Surrogate-model predictions

{"compound": "hafnium zirconate", "space_group": "Pc", "system": "(La_Zr–Be_Hf) defect complex, ordered alloy structure", "method": "estimated hybrid DFT (HSE06)", "remark": "shallow levels aren't counted", "(+1/0) CTL above the VBM [eV]": 0.79}
{"compound": "theta-aluminum(III) oxide", "system": "(Mn_Al–Lu_Al) defect complex", "method": "ML-hybrid DFT (HSE06)", "remark": "shallow levels aren't counted", "(+2/+1) CTL above the VBM [eV]": 0.56}
{"compound": "3C-carborundum", "space_group": "F-43m", "system": "(Ti_Si–Be_Si) defect complex", "method": "ML-hybrid DFT (HSE06)", "remark": "shallow levels aren't counted", "(-1/-2) CTL above the VBM [eV]": 1.2}
{"compound": "o-hafnium(IV) oxide", "space_group": "Pca21", "system": "(Cd_Hf–As_O) defect complex", "method": "surrogate hybrid DFT (HSE06)", "remark": "shallow levels aren't counted", "(+3/+1) CTL above the VBM [eV]": 2.21}
{"compound": "hafnon (hafnium(IV) silicate)", "system": "(V_O–Y_Si) defect complex", "method": "estimated hybrid DFT (HSE06)", "remark": "shallow levels aren't counted", "(-1/-2) CTL above the VBM [eV]": 6.53}
{"compound": "diamond cubic Si", "space_group": "Fd-3m", "system": "Hf on Si's site next to interstitial vanadium (V, which isn't a vacancy)", "method": "ML-estimated hybrid DFT (HSE06)", "remark": "shallow levels aren't counted", "(+2/+1) CTL above the VBM [eV]": 0.41}
{"compound": "monoclinic zirconium(IV) oxide", "system": "(W_Zr–As_O) defect complex", "method": "ML-hybrid DFT (HSE06)", "remark": "shallow levels aren't counted", "(+3/+1) CTL above the VBM [eV]": 1.87}